Compound & Space group & System & Method & Remark & Result \\
\hline
Ga1 Mg1 V1 (20$\bar{1}$) & C2/m, monoclinic & - & ML-r2SCAN & - & work function 3.74 eV \\
Mo1 P4 Rb6 & P6$_{3}$mc, hexagonal & Co on the Mo site (Co$_{\mathrm{Mo}}$) & ML-HSE06 & further charges may be stable & transition level above valence band (+1/0) 0.25 eV \\
Er3 Ho1 O16 V4 (011) & C222, orthorhombic & - & ML-r2SCAN+U & - & surface energy 0.89 J/m2 \\
Co1 La1 O7 Sn1 Sr2 & Cm, monoclinic & - & ML-r2SCAN+U & - & formation energy -2.63 eV/atom \\
Se3 Si1 Tc6 Te9 Th16 & P$\bar{6}$m2, hexagonal & neutral Th-site vacancy (V$_{\mathrm{Th}}$), Th-rich & ML-r2SCAN+rVV10 & - & formation energy 2.45 eV \\
La1 Sn2 Sr1 & Pmc2$_{1}$, orthorhombic & - & ML-r2SCAN & - & phonon-limited resistivity at 300 K 85 μΩ cm \\
C$_{9}$H$_{11}$Cu$_{2}$N$_{15}$ (103) & P$\bar{1}$, triclinic & - & ML-r2SCAN+rVV10 & - & surface energy 0.19 J/m2 \\
melt-quenched amorphous Ta$_{2}$O$_{5}$–Al$_{2}$O$_{3}$–BaO (38.1 mol% Ta$_{2}$O$_{5}$, 31.4 mol% Al$_{2}$O$_{3}$, 30.5 mol% BaO) & - & - & ML-r2SCAN+rVV10 & a learned potential made the glass & Young's modulus 83 GPa \\